A fitted model's guesses for real and hypothetical materials (not calculations)

monoclinic CrSO₄F (C2/c, monoclinic) / ML-r2SCAN+U and HSE06 / strongest infrared line's intensity 1722 km/mol
orthorhombic NiCrSc₅Mg₁₄O₂₄ (Pca2₁, orthorhombic) / ML-r2SCAN+U and HSE06 / strongest infrared line's intensity 3980 km/mol